compound & theory & remark & result \\
\hline
amorphous Sc0.7Ta0.3O1.8 on 4H-SiC & ML-r²SCAN with hybrid band edges & a learned potential made the glass; this method failed a lab check & E$_{c}$(Sc$_{0.7}$Ta$_{0.3}$O$_{1.8}$) - E$_{c}$(4H-SiC) 0.48 eV \\
amorphous Si0.8Al0.2O1.63N0.18 on Si3Ge & ML-r²SCAN with hybrid band edges & a learned potential made the glass; this method failed a lab check & E$_{c}$(Si$_{0.8}$Al$_{0.2}$O$_{1.63}$N$_{0.18}$) - E$_{c}$(Si$_{3}$Ge) 3.01 eV \\
a-Ba$_{0.8}$Zr$_{0.2}$O$_{1.2}$ on AlGaAs$_{2}$ & ML-r²SCAN with hybrid band edges & a learned potential made the glass; this method failed a lab check & E$_{c}$(Ba$_{0.8}$Zr$_{0.2}$O$_{1.2}$) - E$_{c}$(AlGaAs$_{2}$) 0.75 eV \\
a-Si$_{0.7}$Er$_{0.3}$O$_{1.85}$ on GaN & ML-r²SCAN with hybrid band edges & a learned potential made the glass; this method failed a lab check; 4f levels left out & E$_{c}$(Si$_{0.7}$Er$_{0.3}$O$_{1.85}$) - E$_{c}$(GaN) 3.30 eV \\